Properties predicted by machine learning for known or invented materials (not simulated directly).

| crystal | symmetry | case | functional | remark | result |
|---|---|---|---|---|---|
| RbAgF4 | I4/mcm | - | ML-r2SCAN shifted to the HSE06 gap | - | estimated absorption onset energy minus bandgap 0.194 eV |
| Ti3AlN(111)/rhombohedral InSe(0001) | - | - | ML-r2SCAN+rVV10 with HSE06 band edges | this method failed a lab check | hole injection barrier 0.50 eV |
| Sr2TiGeO6 | Fm-3m | - | ML-r²SCAN | - | cohesive energy (E_coh) 5.89 eV per atom |
| PdAu2Ag4 | Cmmm | - | ML-r²SCAN | - | Im ε_inter at ħω = 1 eV 17.3 |
| Y4Rh3Cu | P4/mmm | - | ML-r²SCAN | - | resistivity–mean free path product along the best axis 12.3 ×10⁻¹⁶ Ω m² |
| BaSr3O4 | Pm-3m | - | ML-HSE | - | double refraction 0.000 |
| Li3CaPt2SnBi | P-4m2 | - | ML-r²SCAN | - | cohesive energy (E_coh) 3.67 eV per atom |
| Li2TaNbO6 | Pccm | 300 K | ML-r²SCAN | - | thermal diffusivity due to phonons 1.45 mm²/s |
| AgSnP | P63mc | - | ML-HSE | - | refractive index 3.73 |
| La2OS2 | Cmc21 | at 300 K | ML-r²SCAN | - | 90% quantile of the κ_L-weighted phonon frequency distribution 145 cm^-1 |
| Y3CoInTe7 | C2/m | - | ML-r²SCAN | - | energy offset of the next same-spin conduction band 0.22 eV |
| Y3MnInS7 | P63 | - | ML-r²SCAN | - | V/N 21.7 Å^3/atom |
| YMgAgSn | Pmmm | - | ML-r²SCAN | - | smallest principal value of unscreened ħω_p 4.54 eV |
| AgZnBSe3 | I-4 | - | ML-HSE | - | estimated smallest direct gap 2.46 eV |
| NaYMgWO6 | P21 | - | ML-r²SCAN | - | vib. free energy (1000 K) -208 meV per atom |
| Al4V6Cd15 | C2221 | - | ML-r2SCAN+rVV10 | - | cohesive energy (E_coh) 2.56 eV per atom |
| SrSnCl4 | P21/c | - | ML-r2SCAN+rVV10 | - | estimated E_g^dir (with SOC) 3.44 eV |
| NaScTe2 | R-3m | - | ML-r²SCAN | - | net magnetization 0.000 μB/atom |
| LiSrYS3 | C2/m | point defect Cl_i | ML-r2SCAN, against HSE06's band edges | - | deepest defect energy level (above the VBM or below the CBM, whichever is closer) 0.99 eV |
| SnCoCr4Te8 | F-43m | - | ML-r²SCAN | - | Debye temperature from the first moment of the phonon density of states 264 K |
| VWCu2 | P4/mmm | - | ML-r²SCAN | - | cohesive energy with SOC 4.83 eV per atom |
| SbAs3Se6 | P21/m | point defect Ni_As | ML-r2SCAN+rVV10 with HSE06 band edges | further charges may be stable | (0/−) acceptor level below the conduction band 0.83 eV |
| Ti20AlGe5B2N20 | P4/mmm | - | ML-GGA-PBEsol | - | net magnetization 0.000 μB/atom |
| Cs2P3 | Fmmm | - | ML-r2SCAN+rVV10 | - | effective mass of electrons along the crystallographic c axis 0.49 mₑ |